# Values estimated by a neural network for materials that may not exist (not simulated directly)

With ML-r²SCAN+rVV10, we obtain for amorphous Ge0.18As0.66Se0.16 (remark: a learned potential made the glass) an energy of formation ΔEf of 0.1 eV atom⁻¹.
With ML-r²SCAN+rVV10, we obtain for amorphous Ge14Ag25Te61 (remark: a learned potential made the glass) an energy of formation ΔEf of 0.0 eV atom⁻¹.
Calculations on amorphous TaScOxNy (Ta:Sc = 51:49, O:N = 36:64) with ML-r²SCAN+rVV10 (remark: a learned potential made the glass) yield an energy of formation ΔEf of -2.2 eV atom⁻¹.
Calculations on amorphous W0.67Si0.29Ba0.04O2.63 with ML-r²SCAN+rVV10 (remark: a learned potential made the glass) yield an energy of formation ΔEf of -2.4 eV atom⁻¹.
With ML-DFT-r2SCAN, we obtain for amorphous Al86La14 (remark: a learned potential made the glass) an energy of formation ΔEf of -0.1 eV atom⁻¹.
With ML-r²SCAN+rVV10, we obtain for amorphous Al0.38Si0.32Bi0.3O1.66 (remark: a learned potential made the glass) an energy of formation ΔEf of -2.6 eV atom⁻¹.
With ML-r²SCAN+rVV10, we obtain for amorphous In0.75Na0.13Sn0.12O1.43 (remark: a learned potential made the glass) an energy of formation ΔEf of -1.8 eV atom⁻¹.
With ML-r²SCAN+rVV10, we obtain for amorphous Si88N12 at 2.456 g/cm³ (remark: a learned potential made the glass) an energy of formation ΔEf of 0.1 eV atom⁻¹.
With ML-r²SCAN+rVV10, we obtain for amorphous La0.52Ti0.28Zn0.2O1.54 (remark: a learned potential made the glass) an energy of formation ΔEf of -3.3 eV atom⁻¹.
With ML-r²SCAN+rVV10, we obtain for amorphous Si0.43Hf0.33Al0.24O1.88 (remark: a learned potential made the glass) an energy of formation ΔEf of -3.2 eV atom⁻¹.
Calculations on amorphous La0.5Al0.18Si0.16Mg0.16O1.5 with ML-r²SCAN+rVV10 (remark: a learned potential made the glass) yield an energy of formation ΔEf of -3.5 eV atom⁻¹.
Calculations on amorphous Zr82Ta18 oxide with ML-r²SCAN+rVV10 (remark: a learned potential made the glass) yield an energy of formation ΔEf of -3.5 eV atom⁻¹.
Calculations on amorphous SiLaOxNy (Si:La = 70:30, O:N = 85:15) with ML-r²SCAN+rVV10 (remark: a learned potential made the glass) yield an energy of formation ΔEf of -2.9 eV atom⁻¹.
Calculations on amorphous As30Ga13Ge7Se50 with ML-r²SCAN+rVV10 (remark: a learned potential made the glass) yield an energy of formation ΔEf of -0.2 eV atom⁻¹.
With ML-r²SCAN+rVV10, we obtain for amorphous Fe0.67Y0.22H0.11 (2.957 g/cc) (remark: a learned potential made the glass) an energy of formation ΔEf of 0.3 eV atom⁻¹.
With ML-r²SCAN+rVV10, we obtain for amorphous Hf0.47Si0.27Ta0.26O2.13 (remark: a learned potential made the glass) an energy of formation ΔEf of -3.3 eV atom⁻¹.
Calculations on amorphous AlNaLaOxNy (Al:Na:La = 49:40:11, O:N = 87:13) with ML-r²SCAN+rVV10 (remark: a learned potential made the glass) yield an energy of formation ΔEf of -2.7 eV atom⁻¹.
Calculations on amorphous B34Y34Si18Ti14 oxide with ML-r²SCAN+rVV10 (remark: a learned potential made the glass) yield an energy of formation ΔEf of -3.2 eV atom⁻¹.
Calculations on amorphous Al0.66Sc0.21Mg0.07La0.06O1.465 with ML-r²SCAN+rVV10 (remark: a learned potential made the glass) yield an energy of formation ΔEf of -3.4 eV atom⁻¹.
Calculations on amorphous Hf0.43Al0.41Y0.16O1.715 with ML-r²SCAN+rVV10 (remark: a learned potential made the glass) yield an energy of formation ΔEf of -3.6 eV atom⁻¹.
Calculations on amorphous Zn0.29In0.29Ge0.26Ga0.16O1.485 with ML-r²SCAN+rVV10 (remark: a learned potential made the glass) yield an energy of formation ΔEf of -1.8 eV atom⁻¹.
With ML-r²SCAN+rVV10, we obtain for amorphous Te0.73W0.2Lu0.07O2.165 (remark: a learned potential made the glass) an energy of formation ΔEf of -1.5 eV atom⁻¹.
Calculations on amorphous Ge0.51Se0.13S0.36 with ML-r²SCAN+rVV10 (remark: a learned potential made the glass) yield an energy of formation ΔEf of -0.1 eV atom⁻¹.
Calculations on amorphous Sb30Ge19Te51 with ML-r²SCAN+rVV10 (remark: a learned potential made the glass) yield an energy of formation ΔEf of 0.0 eV atom⁻¹.
With ML-r²SCAN+rVV10, we obtain for amorphous Zr0.47La0.41Hf0.12O1.795 (remark: a learned potential made the glass) an energy of formation ΔEf of -3.7 eV atom⁻¹.
With ML-r²SCAN+rVV10, we obtain for amorphous W48C52 at 2.407 g/cm³ (remark: a learned potential made the glass) an energy of formation ΔEf of 0.4 eV atom⁻¹.
Calculations on amorphous Ge0.33Sb0.18Se0.49 with ML-r²SCAN+rVV10 (remark: a learned potential made the glass) yield an energy of formation ΔEf of -0.1 eV atom⁻¹.
Calculations on amorphous Ge0.24As0.15Te0.38S0.23 with ML-r²SCAN+rVV10 (remark: a learned potential made the glass) yield an energy of formation ΔEf of 0.0 eV atom⁻¹.
Calculations on amorphous Zr48Al25Hf19Si8 oxynitride with 13% N with ML-r²SCAN+rVV10 (remark: a learned potential made the glass) yield an energy of formation ΔEf of -3.2 eV atom⁻¹.
Calculations on amorphous Zr78W12B7Co3 with ML-DFT-r2SCAN (remark: a learned potential made the glass) yield an energy of formation ΔEf of 0.1 eV atom⁻¹.
With ML-r²SCAN+rVV10, we obtain for amorphous Sb63Zn28Ge9 oxide (remark: a learned potential made the glass) an energy of formation ΔEf of -1.5 eV atom⁻¹.
Calculations on amorphous Hf0.67Nb0.33O2.165 with ML-r²SCAN+rVV10 (remark: a learned potential made the glass) yield an energy of formation ΔEf of -3.4 eV atom⁻¹.